Estimated by a model fitted to DFT

The Na_i-O_i complex in monoclinic HfO2 (P21/c) was studied in ML-predicted HSE06, where its binding energy at E_F = the host's own trapped hole's level equals -0.83 eV.
A Te_Si substitution beside substitutional Na on the Si sublattice in 4H-SiC (P63mc) was studied in estimated HSE06, where its stabilization energy of the pair in Na_Si(-3) + Te_Si(+2) → Na_Si–Te_Si(-1) equals 2.47 eV.